According to ML-r2SCAN, a (211) slab of HgSrCl₄ (I4₁/a) has a valence band maximum below the vacuum level of 7.51 eV.

According to ML-r2SCAN, the (001) surface of Co4Sc3Cr2Nb3O16 (P21) has a valence band maximum below the vacuum level of 4.05 eV.